Surrogate-model predictions

formula & functional & remark & work of interfacial separation [J/m²] \\
\hline
Nb$_{3}$Pt (100)/SrMoO$_{4}$ (001) stack & ML-estimated r²SCAN+rVV10 & this method failed a lab check: work of separation & 2.2 \\